Q: What does ML-r²SCAN+rVV10 give for a nickel (111)/nickel germanide (011) stack (remark: this method failed a lab check)?
A: The separation work is 3.01 J/m2.

Task: estimate the ML-r²SCAN+rVV10 result for a copper (111)/palladium monosilicide (011) stack (remark: this method failed a lab check).
Answer: separation work 2.83 J/m2

Task: estimate the ML-r²SCAN+rVV10 result for a potassium (110)/dititanium nitride (110) stack (remark: this method failed a lab check).
Answer: separation work 0.89 J/m2

Task: estimate the ML-r²SCAN+rVV10 result for Ir(111) on YSi(111) (CrB structure) (remark: this method failed a lab check).
Answer: separation work 3.92 J/m2

Task: estimate the ML-r²SCAN+rVV10 result for a Pt$_{3}$Sn (111)/rutile-structured germanium dioxide (110) stack (remark: this method failed a lab check).
Answer: separation work 1.01 J/m2

Q: What does ML-r²SCAN+rVV10 give for a niobium (110)/vanadium nitride (001) stack (remark: this method failed a lab check)?
A: The separation work is 3.03 J/m2.

Q: What does ML-r²SCAN+rVV10 give for a CuZn (110)/dimolybdenum boride (101) stack (remark: this method failed a lab check)?
A: The separation work is 3.64 J/m2.

Task: estimate the ML-r²SCAN+rVV10 result for a lithium (110)/layered boron nitride-structured boron nitride (0001) stack (remark: this method failed a lab check).
Answer: separation work 0.26 J/m2

Task: estimate the ML-r²SCAN+rVV10 result for an iridium (001)/magnesium tungstate ($\bar{1}$11) stack (remark: this method failed a lab check).
Answer: separation work 1.17 J/m2

Q: What does ML-r²SCAN+rVV10 give for a thallium (0001)/layered boron nitride-structured boron nitride (0001) stack (remark: this method failed a lab check)?
A: The separation work is 0.34 J/m2.

Q: What does ML-r²SCAN+rVV10 give for an iridium (001)/palladium monosilicide (011) stack (remark: this method failed a lab check)?
A: The separation work is 4.44 J/m2.

Q: What does ML-r²SCAN+rVV10 give for Pd(111) on Re-ended ReB2(0001) (rhenium diboride structure) (remark: this method failed a lab check)?
A: The separation work is 5.00 J/m2.

Task: estimate the ML-r²SCAN+rVV10 result for a tantalum (110)/niobium pentoxide (110) stack (remark: this method failed a lab check).
Answer: separation work 2.66 J/m2

Q: What does ML-r²SCAN+rVV10 give for a titanium aluminide (101)/B-terminated magnesium diboride (0001) stack (remark: this method failed a lab check)?
A: The separation work is 5.57 J/m2.

Q: What does ML-r²SCAN+rVV10 give for an AgMg (110)/Hf-terminated strontium hafnate (101) stack (remark: this method failed a lab check)?
A: The separation work is 1.21 J/m2.

Task: estimate the ML-r²SCAN+rVV10 result for a nickel (111)/Si-terminated pentamolybdenum trisilicide (110) stack (remark: this method failed a lab check).
Answer: separation work 3.98 J/m2